Output of a DFT surrogate for materials that may not exist (not simulated directly).

an ML model of a dielectric-dependent hybrid + SOC predicts that the BaTiO₃/NaSbO₃ interface, pseudomorphic on SrTiO₃(001) (remark: this method failed a lab check) has a conduction band offset (NaSbO₃ relative to BaTiO₃) of -1.00 eV.
ML-r²SCAN gives LaHf₁₆Sn₇TeS₇ in R3m a ΔHf of -0.97 eV/atom.
ML-r²SCAN gives the (100) surface of Hf₅Ru₄Au in P4/mmm a vacuum work function of 3.82 eV.
ML-HSE gives YFeBiO₆ in P-31c a high-frequency dielectric constant of 5.57.
ML-GW (G0W0 from r²SCAN) predicts that Tl₂In₃B₃O₁₂ in C2 has a predicted VBM–CBM gap of 2.94 eV.
ML-r²SCAN gives RbMn₂Cl₆ in C2/c a ΔHf of -1.64 eV/atom.
ML-r²SCAN gives the (001) surface of CsSc2HfTe2 in Amm2 a specific surface energy of 0.16 J m-2.
ML-r²SCAN gives a-Hf₀.₇₅Si₀.₁₃Sr₀.₁₂O₁.₈₈ (remark: a learned potential made the glass) a static dielectric constant ε0 of 15.6.
ML-r²SCAN gives GaAs(110) contacted by YC₂ a specific interface energy γi of -0.22 J m-2.
ML-r²SCAN0 gives KVO2(SO4)·H2O in P212121 a predicted VBM–CBM gap of 4.86 eV.
ML-r²SCAN predicts that Zr₀.₅₅Pt₀.₂₁Cu₀.₁₂Si₀.₁₂ metallic glass (remark: a learned potential made the glass; the modulus is about 15% above a fully relaxed glass's) has an elastic modulus of 99 GPa.
ML-r²SCAN+rVV10 predicts that amorphous Ta69S20Te11 oxide (remark: a learned potential made the glass) has a ΔEf of -2.60 eV/atom.